Estimated by a model fitted to DFT

estimated HSE06 predicts that substitutional potassium on the zirconium sublattice paired with a zinc atom occupying a hafnium site in Hf0.5Zr0.5O2 in hafnia's polar orthorhombic form, with Hf and Zr in alternate (001) planes (remark: shallow levels aren't counted) has a -2/-3 level, VBM-referenced of 1.56 eV. ML-predicted HSE06 predicts that the C_O-Cu_i complex in α-Al2O3 (space group R-3c) (remark: shallow levels aren't counted) has a +4/+3 level relative to the VBM of 1.91 eV. ML-estimated HSE06 predicts that the As_O-Zr_Si complex in alpha-quartz SiO2 (space group P3221) (remark: shallow levels aren't counted) has a E(0/-1) − E_VBM of 4.01 eV.